ML-r2SCAN with HSE06 band edges gives the nitrogen self-interstitial (Nᵢ) in monoclinic LaH(CN₂) (P2₁/m) (at the defect's most favorable μ limit) (remark: further charges may be stable) an energy of defect formation with the Fermi level at the gap centre of 3.31 eV. ML-r2SCAN with HSE06 band edges gives a magnesium dopant on an yttrium site (Mg_Y) in tetragonal Y₄Ga₉MoN₁₅ (I4̄2d) (at the defect's most favorable μ limit) (remark: further charges may be stable) an energy of defect formation with the Fermi level at the gap centre of 1.29 eV. an ML model of the study of a defect (r2SCAN, against HSE06's band edges) gives a terbium dopant on a zinc site (Tb_Zn) in monoclinic Zn₂Si₂SbAs₃ (C2) (remark: further charges may be stable) a defect formation energy for a midgap Fermi level, minimized over the allowed atomic chemical potentials of 2.54 eV. ML-r2SCAN+rVV10 with HSE06 band edges predicts that a nitrogen dopant on a tellurium site (N_Te) in tetragonal barium ditelluride (I4/mcm) (at the defect's most favorable μ limit) (remark: further charges may be stable) has an energy of defect formation with the Fermi level at the gap centre of 4.06 eV. an ML model of the study of a defect (r2SCAN+rVV10, against HSE06's band edges) gives interstitial hydrogen (Hᵢ) in tetragonal RbGaPo₂ (I4/mcm) (remark: further charges may be stable) a defect formation energy for a midgap Fermi level, minimized over the allowed atomic chemical potentials of 1.59 eV. ML-r2SCAN+rVV10 with HSE06 band edges gives Mg on Al's site in AgCuAl2Te4 (I-4) (in the growth that favours it most) (remark: further charges may be stable) an energy of defect formation with the Fermi level at the gap centre of -0.14 eV. ML-r2SCAN with HSE06 band edges gives a lithium dopant on a strontium site (Li_Sr) in trigonal SrCa₂O₃ (P3̄m1) (at the defect's most favorable μ limit) (remark: further charges may be stable) an energy of defect formation with the Fermi level at the gap centre of -0.09 eV. ML-r2SCAN+rVV10 with HSE06 band edges predicts that a calcium dopant on a cesium site (Ca_Cs) in cubic cesium potassium antimonide (at the defect's most favorable μ limit) (remark: further charges may be stable) has an energy of defect formation with the Fermi level at the gap centre of 0.55 eV. ML-r2SCAN+rVV10 with HSE06 band edges gives La on Ba's site in BaSe (Fm-3m) (in the growth that favours it most) (remark: further charges may be stable) an energy of defect formation with the Fermi level at the gap centre of -1.03 eV. ML-r2SCAN+rVV10 with HSE06 band edges predicts that a rubidium vacancy (V_Rb) in orthorhombic Rb₂BeTiSe₄ (Fddd) (at the defect's most favorable μ limit) (remark: further charges may be stable) has an energy of defect formation with the Fermi level at the gap centre of 0.30 eV. an ML model of the study of a defect (r2SCAN, against HSE06's band edges, with one trapped carrier's self-interaction removed) gives interstitial H in SrTi6O13 (P-1) (remark: further charges may be stable) a defect formation energy for a midgap Fermi level, minimized over the allowed atomic chemical potentials of -0.36 eV. ML-r2SCAN+rVV10 with HSE06 band edges gives interstitial Te in Sc2V8SnTe4S7 (P63/mmc) (in the growth that favours it most) (remark: further charges may be stable) an energy of defect formation with the Fermi level at the gap centre of 3.29 eV. ML-r2SCAN with HSE06 band edges gives a gallium vacancy (V_Ga) in monoclinic Cu₂GaAlSe₂S₂ (C2) (at the defect's most favorable μ limit) (remark: further charges may be stable) an energy of defect formation with the Fermi level at the gap centre of 1.60 eV. ML-r2SCAN with HSE06 band edges predicts that a cadmium dopant on an aluminum site (Cd_Al) in tetragonal Al₄C₂SeS (I4̄) (at the defect's most favorable μ limit) (remark: further charges may be stable) has an energy of defect formation with the Fermi level at the gap centre of 2.85 eV. ML-r2SCAN with HSE06 band edges gives copper-site praseodymium in Cu2ZnSnSe4 (copper zinc tin selenide) (#82) (in the growth that favours it most) (remark: further charges may be stable) an energy of defect formation with the Fermi level at the gap centre of 2.44 eV. an ML model of the study of a defect (r2SCAN, against HSE06's band edges) predicts that an aluminum dopant on a scandium site (Al_Sc) in cubic Y₃ScO₆ (Ia3̄) (remark: further charges may be stable) has a defect formation energy for a midgap Fermi level, minimized over the allowed atomic chemical potentials of 1.12 eV.